Machine-learning estimates, not calculations

{"formula": "HfZrO4", "sg": "Pc", "case": "interstitial Li as a nearest neighbour of a single H interstitial, an ordered alloy", "xc": "estimated HSE06", "binding energy (attraction positive) for H_i(-1) + Li_i(-1) → H_i–Li_i(-2) [eV]": 0.36}
{"formula": "argutite (GeO2)", "case": "Se substituting for O paired with Zn at a Ge site", "xc": "ML-estimated HSE06", "binding energy (positive if they attract) (Se_O(+2) + Zn_Ge(0) → Se_O–Zn_Ge(+2)) [eV]": 3.13}
{"formula": "zinc-blende ZnSe", "case": "Nb substituting for Zn as a nearest neighbour of C at a site normally held by Se", "xc": "ML-HSE06", "binding energy of the neutral pair [eV]": 2.27}
{"formula": "4H-SiC", "sg": "P63mc", "case": "Ni on Si's site next to interstitial O", "xc": "ML-HSE06", "binding energy (positive if they attract) (between neutral defects) [eV]": 1.22}
{"formula": "CuAu-I ordered InGaAs2", "sg": "P-4m2", "case": "Al at a site normally held by Ga as a nearest neighbour of the Ca_Ga substitutional defect, an ordered alloy", "xc": "ML-predicted HSE06", "binding energy of the -1 complex [eV]": -0.02}
{"formula": "sapphire (Al2O3)", "case": "Na on Al's site next to interstitial O", "xc": "estimated HSE06", "binding energy for Na_Al(0) + O_i(+1) → Na_Al–O_i(+1) [eV]": 1.63}
{"formula": "wurtzite GaN", "case": "Be_Ga substitution paired with a hydrogen interstitial", "xc": "estimated HSE06", "Fermi-level-dependent binding energy at mid-gap [eV]": 1.64}
{"formula": "wurtzite AlN", "sg": "P63mc", "case": "Fe_Al-V_Al pair", "xc": "ML-HSE06", "stabilization energy of the pair in Fe_Al(0) + v_Al(-1) → Fe_Al–v_Al(-1) [eV]": 0.38}
{"formula": "zinc-blende GaSb", "case": "nearest-neighbour configuration of Li at an interstitial site and As on the Ga sublattice", "xc": "estimated HSE06", "fixed-charge binding energy for As_Ga(0) + Li_i(+1) → As_Ga–Li_i(+1) [eV]": 0.28}
{"formula": "monoclinic HfO2", "sg": "P21/c", "case": "Re_Hf-N_i complex", "xc": "ML-HSE06", "binding energy (positive if they attract) (Re_Hf(+3) + N_i(+3) → Re_Hf–N_i(+6)) [eV]": -1.76}
{"formula": "cubic ZnS", "case": "Cl substituting for S and a single Cl atom replacing S on neighbouring sites", "xc": "surrogate HSE06", "neutral-state association energy [eV]": 0}
{"formula": "tetragonal SrTiO3", "case": "first-neighbour pair formed by S occupying one O site and Re on the Sr sublattice", "xc": "estimated HSE06", "binding energy when E_F lies at mid-gap [eV]": 0.41}
{"formula": "monoclinic ZrO2", "sg": "P21/c", "case": "substitutional Ag on the Zr sublattice paired with a F interstitial", "xc": "surrogate HSE06", "Fermi-level-dependent binding energy at the conduction band's bottom [eV]": -0.04}
{"formula": "bixbyite In2O3", "sg": "Ia-3", "case": "substitutional Y on the In site adjacent to a single Ti atom replacing In", "xc": "surrogate HSE06", "binding energy for E_F pinned at the host's own trapped hole's level [eV]": 0.1}
{"formula": "bulk 2H-MoS2", "case": "nearest-neighbour pair of the Be_i defect and Ti on the Mo sublattice", "xc": "estimated HSE06", "neutral-state association energy [eV]": 3.36}
{"formula": "wurtzite ZnO", "case": "Na on Zn's site next to interstitial N", "xc": "surrogate HSE06", "complex binding energy for total charge 0 [eV]": 1.01}
{"formula": "diamond cubic Si", "sg": "Fd-3m", "case": "complex of a single Na interstitial and a single N interstitial at nearest-neighbour separation", "xc": "surrogate HSE06", "binding energy of the neutral pair [eV]": 1.48}
{"formula": "zinc-blende AlAs", "sg": "F-43m", "case": "single S atom replacing As as a nearest neighbour of one S atom in place of a host As atom", "xc": "ML-estimated HSE06", "pair binding energy for a Fermi level at mid-gap [eV]": -0.33}
{"formula": "α-SnO", "case": "Ag_Sn-In_Sn pair", "xc": "ML-HSE06", "fixed-charge binding energy for Ag_Sn(-1) + In_Sn(-1) → Ag_Sn–In_Sn(-2) [eV]": -0.21}
{"formula": "orthorhombic Si2N2O", "case": "Sn at a Si site beside N in place of one O atom", "xc": "estimated HSE06", "binding energy (attraction positive) for N_O(+1) + Sn_Si(0) + h⁺ → N_O–Sn_Si(+2) [eV]": 0.79}
{"formula": "rock-salt MgO", "case": "substitutional S on the O site adjacent to the Ga-on-Mg substitution", "xc": "surrogate HSE06", "binding energy with pair and constituents neutral [eV]": 0.62}
{"formula": "C", "sg": "Fd-3m", "case": "nearest-neighbor pair of a Cl atom at an interstitial site and substitutional P on the C sublattice", "xc": "surrogate HSE06", "binding energy (positive if they attract) (P_C(0) + Cl_i(-1) → P_C–Cl_i(-1)) [eV]": 1.58}
{"formula": "cassiterite (SnO2)", "case": "single La atom replacing Sn paired with one Cl atom in place of a host O atom at nearest-neighbour distance", "xc": "ML-estimated HSE06", "complex binding energy, Cl_O(+1) + La_Sn(0) → Cl_O–La_Sn(+1) [eV]": 0.7}
{"formula": "alpha-quartz SiO2", "case": "Sn on Si's site next to a vacancy of O", "xc": "ML-predicted HSE06", "stabilization energy of the pair in Sn_Si(0) + v_O(0) → Sn_Si–v_O(0) [eV]": 1.89}
{"formula": "bixbyite Y2O3", "case": "As_O-F_i pair", "xc": "ML-HSE06", "binding energy when E_F lies at mid-gap [eV]": 0.99}
{"formula": "h-BN", "sg": "P63/mmc", "case": "interstitial C as a nearest neighbour of the Fe_i defect", "xc": "surrogate HSE06", "binding energy, neutral complex from neutral partners [eV]": 3.19}
{"formula": "SiGe, ordered as zinc blende (the real alloy is random)", "case": "Mg on the Ge sublattice with the Sn-on-Ge substitution as its nearest neighbour", "xc": "estimated HSE06", "binding energy, neutral complex from neutral partners [eV]": 0.24}
{"formula": "hafnon, HfSiO4", "case": "La on Si's site next to Sr on Si's site", "xc": "ML-predicted HSE06", "binding energy (attraction positive) for La_Si(-1) + Sr_Si(-1) → La_Si–Sr_Si(-2) [eV]": 0.27}
{"formula": "fluorite CaF2", "case": "Zr on Ca's site next to interstitial N", "xc": "surrogate HSE06", "binding energy (positive if they attract) (Zr_Ca(+2) + N_i(+1) → Zr_Ca–N_i(+3)) [eV]": -0.54}
{"formula": "zinc-blende GaP", "sg": "F-43m", "case": "Nb on Ga's site next to Sb on Ga's site", "xc": "ML-predicted HSE06", "binding energy (attraction positive) for Nb_Ga(0) + Sb_Ga(+2) → Nb_Ga–Sb_Ga(+2) [eV]": 0.25}
{"formula": "β-Ga2O3", "case": "As at an O site paired with S at an O site", "xc": "estimated HSE06", "binding energy associated with As_O(-1) + S_O(0) → As_O–S_O(-1) [eV]": 0.17}
{"formula": "beta-Si3N4", "case": "manganese in place of one silicon atom beside aluminum in place of one silicon atom", "xc": "surrogate HSE06", "complex binding energy for total charge -1 [eV]": 0.1}